Machine-learning estimates, not calculations

According to estimated HSE06, Ga on Mg's site next to Sb on Mg's site in B1 MgO has an equilibrium binding energy at the valence band's top of -1.09 eV.

At the surrogate HSE06 level, one P atom in place of a host N atom and Se occupying one N site on neighbouring sites in wurtzite GaN [P63mc] shows a pair binding energy for a Fermi level at the valence band's top of -0.15 eV.

According to ML-estimated r2SCAN, the +3 state of Co_int in LaAlO3 [R-3c] (rhombohedral) has a migration energy of 2.56 eV.

According to surrogate HSE06, the Cr interstitial directly beside one N atom in place of a host P atom in zinc-blende GaP [F-43m] has a binding energy (positive if they attract) (between neutral defects) of 0.47 eV.

According to estimated HSE06, Sc occupying one Al site next to a vacant O site in corundum (Al2O3) (remark: shallow levels aren't counted) has a transition level above valence band (+1/0) of 4.02 eV.

According to surrogate HSE06, interstitial Na with a single N interstitial as its nearest neighbour in α-quartz SiO2 [P3221] has a neutral-state association energy of 5.21 eV.

According to ML-estimated r2SCAN, the -2 state of In_Si–V_Si pair in silicon has a migration enthalpy of 1.93 eV.

According to surrogate HSE06, the first-neighbour pair formed by a single Cr interstitial and Se occupying one O site in monoclinic Ga2O3 has an equilibrium binding energy at mid-gap of 0.11 eV.